Estimates from a network trained on simulations for known or invented materials (not calculations).

Mn2 Mo2 S1 Se3 (P6₃) by ML-r²SCAN => hole mass (in the ab plane) 1.91 m_e
Ca1 H1 K2 P1 (P4/mmm) by ML-r²SCAN+rVV10 => hole mass (in the ab plane) 1.33 m_e
LaScO3 (R-3) by ML-r²SCAN => hole mass (in the ab plane) 2.74 m_e
F8 Mn2 Na1 V1 (I422) by ML-r²SCAN => hole mass (in the ab plane) 19.2 m_e
ordered Al₀.₅Ga₀.₅Sb (I4̄2d) by ML-r²SCAN+rVV10 => hole mass (in the ab plane) 0.35 m_e
B12 Cl1 Cs3 H12 (R3̄m) by ML-r²SCAN => hole mass (in the ab plane) 3.6 m_e
Rb3Br2Cl (P-3m1) by ML-r²SCAN+rVV10 => hole mass (in the ab plane) 3.6 m_e
As4 S4 Si1 (I4̄) by ML-r²SCAN+rVV10 => hole mass (in the ab plane) 1.39 m_e
Al1 H6 La1 (R3̄m) by ML-r²SCAN => hole mass (in the ab plane) 0.88 m_e
As2 Mg1 Zn2 (P3̄m1) by ML-r²SCAN => hole mass (in the ab plane) 0.53 m_e
Rb2CdBr2F2 (I4/mmm) by ML-r²SCAN+rVV10 => hole mass (in the ab plane) 2.36 m_e
SrCaMg4Pb2F16 (I-4) by ML-r²SCAN => hole mass (in the ab plane) 6.4 m_e